ML-r²SCAN+rVV10 gives orthorhombic germanium monophosphide (GeP) (space group Cmc21) a conduction-band effective mass of 0.35 m_e.
an ML model of the study of a defect (r²SCAN, against HSE06's band edges) predicts that interstitial Li in Ca3SiO5 (space group P63mc) (remark: further charges may be stable) has an energy of formation of the defect with the Fermi energy at the gap centre, in the growth limit that favours it of 0.78 eV.
ML-r2SCAN gives CrTi2S4 (space group C2/m) an estimated energy gap of 0.00 eV.
ML-r2SCAN predicts that cubic ordered Al0.125Sc0.875N (space group Fm-3m) has an estimated energy gap of 0.41 eV.
ML-r²SCAN+rVV10 with HSE06 band edges predicts that the rhombohedral MgTiO3(01-12)/orthorhombic BaTiO3(010) interface has a valence band offset E_v(MgTiO3) − E_v(BaTiO3) of -0.24 eV.
ML-r2SCAN predicts that tetragonal Cs2CuF4 (space group P4/mmm) (remark: without LO-TO splitting) has a highest optical phonon frequency at Γ of 469 cm-1.
ML-r2SCAN gives tetragonal CsTlMg2F6 (space group P4/mmm) a hole effective mass m_h* of 1.62 m_e.
ML-r2SCAN gives the Hf2Ga3–O-terminated diamond(001) interface an interfacial energy γ of -4.15 J/m^2.
ML-RPBE predicts that the (110) surface of cubic Hf2ReZn (space group Fm-3m) has a ΔE_ads(OH) at the RPBE level of -1.73 eV.
ML-r2SCAN gives monoclinic La2V3Ga2Cu2Au2 (space group Cm) an estimated energy gap of 0.00 eV.
ML-r²SCAN+rVV10 with HSE06 band edges predicts that Pm-3m ErMg(100) on I4/mmm BaO2(001) (remark: this method failed a lab check; 4f levels left out) has an E_c − E_F at the interface of 1.00 eV.
ML-r²SCAN+rVV10 with HSE06 band edges gives Cu(110)/SnO monolayer (remark: this method failed a lab check) an E_c − E_F at the interface of 1.64 eV.
an ML model of a learned potential gives amorphous Se45As38Sn17 a ρ of 4.78 g/cc.
ML-r²SCAN+rVV10 predicts that orthorhombic V(S2)(C2S6) (space group Cmce) (at T = 300 K) has a lattice thermal conductivity κ_l in the absence of isotopic disorder of 2.66 W/mK.
ML-r²SCAN+rVV10 predicts that Tl(10-10)/Bi2Te3 monolayer has an unrelaxed work of separation W_sep of 0.45 J/m^2.
ML-r2SCAN predicts that the (10-12) surface of trigonal Co2Ni2Zn (space group P-3m1) has an electron work function of 4.78 eV.
ML-r2SCAN gives amorphous Ta2O5-SiO2-TiO2 (33.3 mol% Ta2O5 and 8 mol% TiO2, balance SiO2) (remark: a learned potential made the glass) a formation energy per atom of -2.93 eV/atom.
ML-r2SCAN predicts that the (10-1) surface of monoclinic AlGeF7 (space group P21/c) has a γ_surf of 0.65 J/m^2.
an ML model of the study of a defect (r²SCAN, against HSE06's band edges) predicts that Co_i in trigonal LuBiAlTe3 (space group P-3m1) (remark: further charges may be stable) has an energy of formation of the defect with the Fermi energy at the gap centre, in the growth limit that favours it of 1.70 eV.
ML-r2SCAN gives Rb3GeF7 (space group P4/mbm) (remark: without LO-TO splitting) a highest optical phonon frequency at Γ of 632 cm-1.
ML-HSE06 with spin–orbit coupling predicts that In0.6875Ga0.3125As0.5625P0.4375/Cd0.3125Mg0.6875Se on InP(110) (remark: this method failed a lab check) has a conduction band offset E_c(Cd0.3125Mg0.6875Se) − E_c(In0.6875Ga0.3125As0.5625P0.4375) of 0.58 eV.
ML-r²SCAN+rVV10 with HSE06 band edges predicts that a Pd(001) coating on Mg-terminated KMgF3(001) has an E_c − E_F at the interface of 5.11 eV.
ML-r2SCAN predicts that orthorhombic CdGa2SnP4 (space group Pnma) has a formation enthalpy of -0.29 eV/atom.
an ML model of the study of adsorption in HSE06 (starting from r²SCAN+rVV10's structures) gives the (100) surface of KH7Sn5O2 (space group P21/c) a ΔE_ads(CO) at the HSE06 level of 0.05 eV.
ML-r²SCAN+U predicts that orthorhombic PbPuCl4 (space group P21212) has an estimated energy gap of 0.77 eV.
ML-r2SCAN gives orthorhombic Cu3ZnAl (space group Cmcm) an estimated energy gap of 0.00 eV.
ML-HSE06 predicts that orthorhombic Sr2ScGaO5 (space group Cmc21) has an estimated energy gap of 5.00 eV.
ML-r²SCAN with HSE06 band edges gives RhSi on β-Ga2O3(100) (remark: this method failed a lab check) an E_c − E_F at the interface of 0.43 eV.
ML-r²SCAN+rVV10 gives cubic RbGeI3(110) covered by tetragonal BaWO4(001) (remark: this method failed a lab check) a work of separation of 0.25 J/m^2.
ML-r²SCAN+D4 predicts that trigonal AgScP2Te6 (space group P-31c) has a compression modulus of 23.2 GPa.
ML-r²SCAN+rVV10 predicts that PdBi2/PdSe2 monolayer has an unrelaxed work of separation W_sep of 0.44 J/m^2.
ML-r2SCAN gives monoclinic HfTi2O6 (space group Cm) a conduction-band effective mass of 3.9 m_e.